| crystal | space group | functional | CBM effective mass [mₑ] |
|---|---|---|---|
| Cr2SnGeO8 | C2/m | ML-r2SCAN+U | 2.58 |
| InSrF5 | Imma | ML-r²SCAN | 0.62 |
| KNa2P | Pmmn | ML-r2SCAN+rVV10 | 0.169 |
| AcLa7F24 | P-1 | ML-r²SCAN | 37 |
| BiAlSiO5 | P21/c | ML-r²SCAN | 1.30 |
| C12H8AgF6N6P | P-1 | ML-r²SCAN | 4.4 |
| Rb4Si5O12 | P-4 | ML-r2SCAN+rVV10 | 0.50 |
| La2YMg3MoN7 | P2_1/m | ML-r²SCAN | 1.13 |
| Ca3Ga2HfO8 | P-3m1 | ML-r²SCAN | 0.44 |
| Ba3In2Te2S4 | Imm2 | ML-r2SCAN+rVV10 | 0.29 |
| Li3NaRe2O9 | P6_3/mmc | ML-r²SCAN | 4.4 |
| Pu3Cr4Hg4PbO16 | Pc | ML-r2SCAN+U | 11.3 |